Machine-learning estimates, not calculations

formula  system  functional  remark  transition level above valence band (+1/0) [eV]
α-quartz SiO2  C at an interstitial site and B substituting for Si side by side  ML-estimated HSE06  shallow levels aren't counted  4.04